A fitted model's guesses for real and hypothetical materials (not simulated directly)

At the ML-DFT-HSE06 level, ordered CsCeMg0.25Cd0.75S3 (P1, #1) shows a CBM effective mass of 8.6 mₑ.

At the ML-r2SCAN+rVV10 with HSE06 band edges level, SnSe (010) (Cmcm)/hexagonal PbI2 (0001) [4H polytype] shows a valence band step from PbI2 to SnSe of 2.23 eV.

At the ML model of a learned potential level, a-SrSiON (36.8 at.% Sr, 11 at.% Si, 39.2 at.% O and 13.1 at.% N) shows a ρ of 4.14 g/cm^3.

According to ML-DFT-HSE06, MgZn2Te3 (Imm2) has an estimated bandgap energy of 2.56 eV.